Surrogate-model predictions for real and hypothetical materials:

radium zinc sulfide (RaZn3S4) [P2] by ML-r2SCAN → electronic permittivity 5.25
amorphous Si79Al16Ta5 oxide by an ML model of a learned potential → density 2.49 g/cm³
europium thulium copper sulfide (EuTmCuS3) [Cmcm] by ML-SCAN (remark: 4f levels left out) → predicted band gap 0.06 eV
Ag2GeTeSe2 [Imm2] by ML-r2SCAN+rVV10 (remark: without LO-TO splitting) → highest zone-center phonon 276 cm⁻¹